Surrogate-model predictions

C2/m NbTe2(20-1) grown on Pm-3m ScPt3(111) by estimated r2SCAN+rVV10 → work of separation 1.6 J/m²
Pmmn RuB2(100) on Fm-3m Ir(111) by estimated r2SCAN+rVV10 → work of separation 4.7 J/m²
I-43d Cu15Si4(100) grown on I4_1md NbAs(001) by estimated r2SCAN+rVV10 → work of separation 3.9 J/m²
I4_1/amd Sn(110) grown on I4_1md NbP(001) by estimated r2SCAN+rVV10 → work of separation 3 J/m²
Fm-3m Al(110) grown on P6_3/mmc Tc(0001) by estimated r2SCAN+rVV10 → work of separation 3.5 J/m²
P-3m1 Sc2C(0001) grown on Fm-3m BaF2(111) by estimated r2SCAN+rVV10 (remark: this method failed a lab check: work of separation) → work of separation 0.9 J/m²
CuPd(110) on Sn-ended CaSnO3(010) (orthorhombic perovskite structure) by estimated r2SCAN+rVV10 (remark: this method failed a lab check: a work of adhesion's change between two substrates) → work of separation 1.7 J/m²
I4/mmm NbGa3(001) grown on Pm-3m LaPd3(100) by estimated r2SCAN+rVV10 → work of separation 3.5 J/m²